Estimated by a model fitted to DFT

| crystal | theory | remark | interface separation energy [J/m²] |
|---|---|---|---|
| P-3m1 MgBe2N2(0001) on Pnna BiTaO4(100) | ML-predicted r²SCAN+rVV10 | - | 1.26 |
| Cmc21 ZrGeTe4(010) on Pnma GeSe(001) | ML-predicted r²SCAN+rVV10 | - | 0.2 |
| orthorhombic PdSi(111)/trigonal PtSe$_{2}$(0001) stack | ML-predicted r²SCAN+rVV10 | - | 0.93 |
| orthorhombic Ag$_{2}$GeS$_{3}$(100)/cubic GaSb(110) stack | ML-predicted r²SCAN+rVV10 | - | 0.26 |
| P21/m TaSe3(001) on Fm-3m KI(110) | ML-predicted r²SCAN+rVV10 | this method failed a lab check: work of separation | 0.27 |
| hexagonal Tm(10-10)/hexagonal Ho(10-11) stack | ML-predicted r²SCAN+rVV10 | - | 2.24 |
| kagome CoSn(20-21)/tetragonal TiAl(101) stack | ML-predicted r²SCAN+rVV10 | - | 3.14 |
| P63/mmc Cr2AlC(0001) on Pa-3 PdAs2(100) | ML-predicted r²SCAN+rVV10 | - | 3.45 |
| tetragonal Cr$_{5}$B$_{3}$(112)/hexagonal La(0001) stack | ML-predicted r²SCAN+rVV10 | - | 3.43 |
| tetragonal MoSi$_{2}$(110)/hexagonal AuSn(0001) stack | ML-predicted r²SCAN+rVV10 | - | 2.8 |
| hexagonal Ru(0001)/monoclinic Pt$_{6}$Si$_{5}$(001) stack | ML-predicted r²SCAN+rVV10 | - | 4.51 |
| P42/mnm RuO2(100) on Pbcn MgTe2O5(110) | ML-predicted r²SCAN+rVV10 | this method failed a lab check: work of separation | 0.66 |